Approximate values from a learned model (not calculations):

ML-r2SCAN+rVV10 gives a-S₀.₃₃Se₀.₃₁Te₀.₁₉Ga₀.₁₇ (remark: a learned potential made the glass) a dens. of 4.20 g/cm3.
ML-r2SCAN+rVV10 gives amorphous Al59Sb41 oxynitride with 14% N (remark: a learned potential made the glass) a dens. of 4.62 g/cm3.
ML-r2SCAN+rVV10 gives a-Te₀.₅S₀.₄₃Ge₀.₀₇ (remark: a learned potential made the glass) a dens. of 4.39 g/cm3.
ML-r2SCAN+rVV10 predicts that amorphous In$_{51}$S$_{32}$Ga$_{17}$ (remark: a learned potential made the glass) has a dens. of 5.48 g/cm3.
ML-r2SCAN+rVV10 gives a-Se₀.₄₁Ge₀.₃₆As₀.₂₃ (remark: a learned potential made the glass) a dens. of 4.67 g/cm3.
ML-r2SCAN+rVV10 gives amorphous Hf70Mo24Zr6 oxide (remark: a learned potential made the glass) a dens. of 7.95 g/cm3.
ML-r2SCAN meta-GGA predicts that a-Mo₀.₄₉N₀.₄₃Ti₀.₀₈ (remark: a learned potential made the glass) has a dens. of 7.94 g/cm3.
ML-r2SCAN+rVV10 gives a-Sb₀.₄₂Ge₀.₃₁Se₀.₂₇ (remark: a learned potential made the glass) a dens. of 5.47 g/cm3.
ML-r2SCAN meta-GGA gives a-P₀.₈₁Y₀.₁₉ (remark: a learned potential made the glass) a dens. of 3.91 g/cm3.
ML-r2SCAN+rVV10 gives a-Te₀.₄Sn₀.₃₇Sb₀.₂₃ (remark: a learned potential made the glass) a dens. of 6.02 g/cm3.
ML-r2SCAN+rVV10 gives a-As₀.₄₆Te₀.₄₅Sb₀.₀₉ (remark: a learned potential made the glass) a dens. of 5.43 g/cm3.
ML-r2SCAN meta-GGA predicts that a-Ni₀.₅₃W₀.₂₄N₀.₁₉Si₀.₀₄ (remark: a learned potential made the glass) has a dens. of 11.49 g/cm3.
ML-r2SCAN+rVV10 predicts that amorphous silicon aluminum lanthanum oxynitride (Al/(Si+Al+La) = 0.18, La/(Si+Al+La) = 0.16, N/(N+O) = 0.32) (remark: a learned potential made the glass) has a dens. of 3.50 g/cm3.
ML-r2SCAN+rVV10 gives a-Te₀.₇₅Se₀.₂₁Ag₀.₀₄ (remark: a learned potential made the glass) a dens. of 5.71 g/cm3.
ML-r2SCAN+rVV10 predicts that a-Hf₀.₇₇W₀.₂₃O₂.₂₃ (remark: a learned potential made the glass) has a dens. of 8.29 g/cm3.
ML-r2SCAN+rVV10 predicts that amorphous Sb28As21Te51 (remark: a learned potential made the glass) has a dens. of 5.72 g/cm3.
ML-r2SCAN+rVV10 gives amorphous As33B28Se39 (remark: a learned potential made the glass) a dens. of 4.07 g/cm3.
ML-r2SCAN meta-GGA predicts that a-Fe₀.₄P₀.₂₄B₀.₁₉Co₀.₁₇ (remark: a learned potential made the glass) has a dens. of 6.64 g/cm3.
ML-r2SCAN+rVV10 gives a-Zn₀.₆₈Te₀.₃₂O₁.₃₂ (remark: a learned potential made the glass) a dens. of 5.59 g/cm3.
ML-r2SCAN+rVV10 predicts that amorphous Te36S30In19Al15 oxide (remark: a learned potential made the glass) has a dens. of 4.54 g/cm3.
ML-r2SCAN+rVV10 predicts that amorphous zirconium aluminum yttrium oxynitride (Al/(Zr+Al+Y) = 0.05, Y/(Zr+Al+Y) = 0.05, N/(N+O) = 0.07) (remark: a learned potential made the glass) has a dens. of 5.41 g/cm3.
ML-r2SCAN+rVV10 predicts that a-B₀.₅₁Nb₀.₄₁Ta₀.₀₈O₁.₉₉ (remark: a learned potential made the glass) has a dens. of 3.60 g/cm3.
ML-r2SCAN+rVV10 predicts that amorphous zirconium niobium boron yttrium oxynitride (Nb/(Zr+Nb+B+Y) = 0.44, B/(Zr+Nb+B+Y) = 0.08, Y/(Zr+Nb+B+Y) = 0.04, N/(N+O) = 0.51) (remark: a learned potential made the glass) has a dens. of 5.34 g/cm3.
ML-r2SCAN+rVV10 gives amorphous silicon magnesium boron oxynitride (Mg/(Si+Mg+B) = 0.4, B/(Si+Mg+B) = 0.11, N/(N+O) = 0.15) (remark: a learned potential made the glass) a dens. of 2.70 g/cm3.